a-Al<sub>29.5</sub>Si<sub>15.9</sub>O<sub>11.5</sub>N<sub>43.1</sub> | ML-r2SCAN+rVV10 (remark: a learned potential made the glass) | formation energy -1.63 eV/atom
amorphous boron-phosphorus (76 at.% B and 24 at.% P) | ML-r²SCAN (remark: a learned potential made the glass) | formation energy -0.06 eV/atom
amorphous titanium-selenium (4 at.% Ti and 96 at.% Se) | ML-r2SCAN+rVV10 (remark: a learned potential made the glass) | formation energy 0.02 eV/atom
amorphous Al63Fe27Ga10 oxynitride with 25% N | ML-r2SCAN+rVV10 (remark: a learned potential made the glass) | formation energy -2.34 eV/atom
a-Ti<sub>20.1</sub>Si<sub>10.5</sub>P<sub>2.3</sub>O<sub>67.1</sub> | ML-r2SCAN+rVV10 (remark: a learned potential made the glass) | formation energy -3.10 eV/atom
iron-cobalt-aluminum-titanium metallic glass (65 at.% Fe, 21 at.% Co, 7 at.% Al and 7 at.% Ti) | ML-r²SCAN (remark: a learned potential made the glass) | formation energy 0.01 eV/atom
a-B<sub>29</sub>Pb<sub>8.1</sub>Nb<sub>3.2</sub>O<sub>59.7</sub> | ML-r2SCAN+rVV10 (remark: a learned potential made the glass) | formation energy -2.38 eV/atom
amorphous titanium-carbon-nitrogen (62 at.% Ti, 28 at.% C and 10 at.% N, ρ = 2.463 g/cm³) | ML-r2SCAN+rVV10 (remark: a learned potential made the glass) | formation energy -0.61 eV/atom
calcium-magnesium-copper metallic glass (62 at.% Ca, 26 at.% Mg and 12 at.% Cu) | ML-r²SCAN (remark: a learned potential made the glass) | formation energy 0.03 eV/atom
amorphous Si85La15 oxynitride with 40% N | ML-r2SCAN+rVV10 (remark: a learned potential made the glass) | formation energy -2.26 eV/atom
amorphous germanium-tellurium-selenium (10 at.% Ge, 43 at.% Te and 47 at.% Se) | ML-r2SCAN+rVV10 (remark: a learned potential made the glass) | formation energy 0.01 eV/atom
a-Bi<sub>15</sub>Si<sub>10.7</sub>Ba<sub>8.7</sub>Al<sub>5.1</sub>O<sub>60.4</sub> | ML-r2SCAN+rVV10 (remark: a learned potential made the glass) | formation energy -2.49 eV/atom